These calculated values have been blurred a little, so none is exact.

For C on N's site next to Sc on Al's site in wurtzite AlN (P63mc), the binding energy (positive if they attract) (C_N(-1) + Sc_Al(0) → C_N–Sc_Al(-1)) at the approximate HSE06 level of theory is 0.27 eV.
In the approximate r2SCAN description of interstitial Ag diffusion in rhombohedral LaAlO3 (#167, q=+2, unpaired electrons: 1), the migration barrier (in all three dimensions) is about 1.8 eV.
Property: binding energy (positive if they attract) (N_O(+2) + Sc_Hf(-1) → N_O–Sc_Hf(+1)); system: a pair made of N at the O position and Sc at the Hf position in hafnium zirconium oxide (HfZrO4) (#7, alloy in an ordered configuration); approximate PBE0 value: about 0.56 eV.
Q: What is the approximate r2SCAN activation energy of diffusion for diffusion of Pt-site Ni via Pt vacancies in fcc Pt (#225)? A: 1.8 eV.
Going by approximate HSE06, the segregation energy (from the interior of Si0.75Ge0.25) for the Si-on-Si0.75Ge0.25(001) heterojunction with Zn incorporated on an interfacial Ge or Si lattice site (1.66 × 10¹⁴ atoms per square centimeter) (remark: the alloy is an ordered stand-in) should be about -0.13 eV.
The approximate r2SCAN prediction for the transition level above valence band (+2/+1) of a pair made of Nb at the Hf position and the O vacancy in baddeleyite-type HfO2 is 3.03 eV.
